Estimates, from a fitted model

Each compound, then its ML-estimated Debye temperature θ_D [K]
AgNbPtTiZr: 251
LaPd2P0.37Si1.63: 320
intermetallic NbGaAu<sub>2</sub>: 161
Ir1.08B0.2Si0.8: 306
potassium zirconium platinum sulfide K<sub>4</sub>Zr<sub>2</sub>Pt<sub>7</sub>S<sub>14</sub>: 188
intermetallic SrBe<sub>13</sub>: 941
intermetallic Zr<sub>2</sub>Ni<sub>0.15</sub>Fe<sub>0.85</sub>: 252
strontium aluminum arsenide SrAlAs: 297
intermetallic GaNbZr: 333
TbSi3Ru: 392
Fe0.9Ni0.1 (space group Im-3m): 425
tetragonal strontium tin phosphide SrSnP<sub>3</sub> (space group No. 107): 285
PrFe3: 268
intermetallic Sm<sub>0.8</sub>Ce<sub>0.2</sub>: 151
manganese aluminum nitride Mn<sub>3</sub>AlN: 486
intermetallic Ta<sub>2</sub>Be<sub>17</sub>: 800